Estimates, from a fitted model

compound | ML-estimated θ_D [K]
CaHo₂O₄, 408
NbNi2Al7, 555
C₂O₃Br, 205
Te₂Si₀.₉₇Ge₀.₀₃, 155
Fe₀.₉₂Co₀.₀₈Sb₂S₄, 240
LuIrC₂, 334
Mg9CdAs8Si, 303
SrFe2As1.8P0.2, 278
CsTi₁.₅W₀.₅O₆, 352
YbSm₂, 139
Cs₄ZnAs₂, 117
Mn₅As₃, 283
CoBr, 168
MnTaSi, 419
Ca₃Sn₄Pd₄, 241
Ni8Al, 450
Ba₂CuSO₆, 316
Sr2NiO3, 437
ZrScNb, 256
Cu₀.₁₈Rh₀.₈₂, 444
YRhPb, 226
RbPtTe, 151
B₂.₂Mo₅P₀.₈, 496
LaCaPO, 341
Zr2Tl, 259
Zn₂OsBr₂O₃, 207
ZrAgAs2, 292
NiIr₄, 380
Cu₃NdO₁₂Ta₄, 414
CaCo2In9, 215
ZrBi₂, 211
YCrPt₂O₈, 390